Predictions of a model fitted to DFT (not first-principles results)

[ML-r2SCAN] CeNb2N4 (011) surface (Cmcm): γ_surf = 1.50 J/m^2
[ML-r2SCAN] a-SiO2/a-HfO2 interface with Li–Ti oxide interlayer (cation ratio 50:50) (remark: a learned potential made the glass; this method failed a lab check; the HfO2 is largely crystalline): V_t shift = -0.628 V
[ML-r2SCAN+rVV10] Ac3ZnGeP5 (10-14) surface (R3c): γ_surf = 0.92 J/m^2
[ML-HSE06 with spin–orbit coupling] InP0.125Sb0.875/Cd0.875Mg0.125S0.1875Te0.8125 on In0.125Al0.875Sb(001) (remark: this method failed a lab check): valence band offset E_v(InP0.125Sb0.875) − E_v(Cd0.875Mg0.125S0.1875Te0.8125) = 0.90 eV
[ML-r2SCAN+rVV10] SnAs2S6 (R3): CBM effective mass = 0.40 m₀
[ML-r2SCAN+rVV10 with HSE06 band edges] Y6WO12(01-12) (R-3) grown on BaPdS2(110) (Cmcm): valence band offset E_v(Y6WO12) − E_v(BaPdS2) = -2.16 eV
[ML-r2SCAN+rVV10] Mg2GeO4(111) (Fd-3m) grown on PbS(100) (Fm-3m) (remark: this method failed a lab check): work of separation per unit area = 1.37 J/m^2
[ML-r2SCAN] amorphous Fe51B39C5Cr5 (remark: a learned potential made the glass): density = 6.74 g/cm^3
[ML-r2SCAN] LiHSO4 (001) surface (P21/c): ΔE_NH3* (r2SCAN) = -0.93 eV
[ML-DD-RSH-CAM] NaAlSiO4 (P63), O vacancy (V(O)) (remark: further charges may be stable): ε(0/-1) − E_v = 8.99 eV
[ML-r2SCAN+rVV10] monolayer HfS2 contacted by Ir(111): unrelaxed work of separation W_sep = 1.37 J/m^2
[ML-r2SCAN] SrAg6O4 (Pnna), at 300 kelvin: isotopically pure κ_ph = 0.75 W/(m K)
[ML-r2SCAN+rVV10] Ge2SbTe2 (P63/mmc): shear elastic modulus = 18.2 GPa
[ML-r2SCAN] BaSn3O4 (R-3m) (remark: without LO-TO splitting): highest-frequency Γ mode without LO–TO splitting = 630 cm^-1
[ML-r2SCAN] Ba3In8Al6Si6O35F2 (20-3) surface (C2): ionisation energy = 6.38 eV
[ML-r2SCAN+rVV10] TaN(10-10) (P-6m2) grown on CdBr2(0001) (P63mc) [4H polytype] (remark: this method failed a lab check): work of separation per unit area = 0.26 J/m^2
[ML-r2SCAN] La2Na3Ca4Al (P-4m2): bulk modulus B = 17.7 GPa
[ML-r2SCAN] SrCa2Ac3Sc3O12 (Cmc21): shear elastic modulus = 68 GPa
[ML-r2SCAN] H8C15Br2O3 (C2), neutral O vacancy (V(O)), under oxygen-rich conditions: formation enthalpy = 2.87 eV
[ML-r2SCAN+rVV10] Mg4Cd4O(O2)F12 (11-20) surface (R3m): ionisation energy = 5.86 eV
[ML-RPBE] TaGe2 (101) surface (Fddd): RPBE-calculated adsorption energy E_ads for OOH = 2.70 eV
[ML-r2SCAN+rVV10] Sc3RhTe2 (Immm): heat of formation = -1.13 eV per atom
[ML-r2SCAN] CrHfS3 (P21/m): heat of formation = -1.42 eV per atom
[ML-r2SCAN+rVV10] monolayer GaTe contacted by Pb(111): unrelaxed work of separation W_sep = 0.33 J/m^2